Surrogate-model predictions

Crystal; Space group; System; Method; Remark; Result
HfZrO4; Pc; Al on Zr's site next to Sr on Hf's site, an ordered alloy; ML-estimated HSE06; shallow levels aren't counted; (-/3-) defect level below the bottom of the conduction band 3.76 eV
tetragonal strontium titanate; I4/mcm; (C_O–F_O) defect complex; ML-estimated HSE06; shallow levels aren't counted; (7+/5+) defect level below the bottom of the conduction band 1.66 eV
zincblende Si₀.₅Ge₀.₅; -; Na interstitial defect next to a vanadium interstitial defect, atomically ordered alloy; estimated HSE06; shallow levels aren't counted; (+/0) defect level below the bottom of the conduction band 0.18 eV
wurtzite aluminum nitride; P6₃mc; (B_Al–Re_Al) defect complex; ML-predicted HSE06; shallow levels aren't counted; (+/0) defect level below the bottom of the conduction band 2.29 eV
corundum (alumina); -; (Crᵢ–Oᵢ) defect complex; ML-HSE06; shallow levels aren't counted; (4+/3+) defect level below the bottom of the conduction band 8.11 eV
zincite (zinc oxide); -; Zn vacancy next to a vanadium interstitial defect; estimated HSE06; shallow levels aren't counted; (+/0) defect level below the bottom of the conduction band 0.26 eV
beta-gallium oxide; C2/m; (Si_Ga–Cuᵢ) defect complex; estimated HSE06; shallow levels aren't counted; (2+/0) defect level below the bottom of the conduction band 0.48 eV
wurtzite beryllium oxide; P6₃mc; (Cuᵢ–Liᵢ) defect complex; ML-HSE06; shallow levels aren't counted; (-/2-) defect level below the bottom of the conduction band 0.53 eV
diamond cubic Si; Fd-3m; Mg on Si's site next to interstitial Co; estimated HSE06; shallow levels aren't counted; (0/-) defect level below the bottom of the conduction band 0.7 eV
2H-molybdenum disulfide; P6₃/mmc; (Sn_Mo–Zn_Mo) defect complex; estimated HSE06; shallow levels aren't counted; (-/2-) defect level below the bottom of the conduction band 0.84 eV
β-silicon nitride; -; (Te_N–Oᵢ) defect complex; ML-estimated HSE06; shallow levels aren't counted; (0/-) defect level below the bottom of the conduction band 3.58 eV
zircon-type hafnium silicate; -; (In_Hf–Se_O) defect complex; ML-predicted HSE06; shallow levels aren't counted; (+/0) defect level below the bottom of the conduction band 5.46 eV